These calculated values have been blurred a little, so none is exact

4H-SiC, nearest-neighbor pair of a missing silicon atom and a carbon atom occupying a silicon site
functional: approximate HSE06
remark: C_Si–v_Si can rearrange into a lower defect
ε(-2/-3) − E_V: 2.97 eV